# Machine-learning estimates for possibly hypothetical materials (not calculations)

Task: estimate the ML-r2SCAN+rVV10 result for the (0001) face of W$_{2}$MoTe$_{2}$S$_{4}$ in P$\bar{6}$m2 (from the bulk band edges).
Answer: ionization energy 4.79 eV

Task: estimate the ML-r2SCAN result for ordered Cs$_{2.5}$K$_{2.5}$AgP$_{2}$ in P$\bar{1}$ (remark: without LO-TO splitting).
Answer: top optical phonon 276 cm-1

Q: What does ML-HSE06 + SOC give for Zn$_{0.0625}$Cd$_{0.9375}$Te/Hg$_{0.375}$Cd$_{0.625}$S$_{0.25}$Te$_{0.75}$ grown on CdTe(110) (remark: this method failed a lab check)?
A: The electron barrier from the first layer into the second is -0.79 eV.

Q: What does ML-r2SCAN and r2SCAN+rVV10 give for C$_{6}$H$_{16}$Cl$_{2}$As$_{2}$S$_{3}$ in P2$_{1}$?
A: The static permittivity is 4.80.